At the ML-r2SCAN+rVV10 level, amorphous Te20.5B15.4O64.1 (remark: a learned potential made the glass) shows an E_form of -1.60 eV/atom.